Estimates for ideal, clean interfaces

CsHgF<sub>3</sub>(100)/SrY<sub>2</sub>O<sub>4</sub>(001) junction; ML-r²SCAN+rVV10; work per unit area to separate the interface into two free surfaces 1.76 J m-2
YSi(010)/TiSi<sub>2</sub>(111) (Fddd) junction; ML-r²SCAN+rVV10; work per unit area to separate the interface into two free surfaces 2.09 J m-2
Y<sub>2</sub>BiO<sub>2</sub>(103)/AuSn(0001) junction; ML-r²SCAN+rVV10; work per unit area to separate the interface into two free surfaces 1.27 J m-2
Cu<sub>2</sub>GeSe<sub>3</sub>(010)/YPtSb(110) junction; ML-r²SCAN+rVV10; work per unit area to separate the interface into two free surfaces 1.49 J m-2
AuZn(100)/Bi(0001) junction; ML-r²SCAN+rVV10; work per unit area to separate the interface into two free surfaces 0.97 J m-2
HfW<sub>2</sub>(100)/Rb<sub>2</sub>O(100) junction; ML-r²SCAN+rVV10 (remark: this method failed a lab check: work of separation); work per unit area to separate the interface into two free surfaces 0.57 J m-2
F-43m BN(110) on Fm-3m CsF(100); ML-r²SCAN+rVV10; work per unit area to separate the interface into two free surfaces 0.36 J m-2
Ag<sub>2</sub>SO<sub>4</sub>(001)/SrGeTeO<sub>6</sub>(0001) junction; ML-r²SCAN+rVV10; work per unit area to separate the interface into two free surfaces 0.61 J m-2
CdSiAs<sub>2</sub>(110)/MgMoO<sub>4</sub>(110) junction; ML-r²SCAN+rVV10; work per unit area to separate the interface into two free surfaces 0.38 J m-2
LaMg(110)/Sr<sub>2</sub>NI(0001) junction; ML-r²SCAN+rVV10 (remark: this method failed a lab check: work of separation); work per unit area to separate the interface into two free surfaces 0.42 J m-2
Sn(110)/Xe(100) junction; ML-r²SCAN+rVV10 (remark: this method failed a lab check: work of separation); work per unit area to separate the interface into two free surfaces 0.18 J m-2
P42/mnm MgTa2O6(100) on Pa-3 RuTe2(100); ML-r²SCAN+rVV10; work per unit area to separate the interface into two free surfaces 0.58 J m-2
ScRh<sub>3</sub>(100)/Ta<sub>2</sub>O<sub>5</sub>(110) junction; ML-r²SCAN+rVV10 (remark: this method failed a lab check: work of separation); work per unit area to separate the interface into two free surfaces 1.94 J m-2
spinel-type MgAl<sub>2</sub>O<sub>4</sub>(001)/Ir(111) interface; ML-r²SCAN+rVV10 (remark: this method failed a lab check: a work of adhesion's change between two substrates); reversible work per unit area to separate the interface into two free surfaces 0.9 J m-2
P42/mnm CrO2(100) on Fm-3m Cs2TeCl6(110); ML-r²SCAN+rVV10 (remark: this method failed a lab check: work of separation); work per unit area to separate the interface into two free surfaces 0.52 J m-2
PtSi(100)/TiGe<sub>2</sub>(111) junction; ML-r²SCAN+rVV10; work per unit area to separate the interface into two free surfaces 2.15 J m-2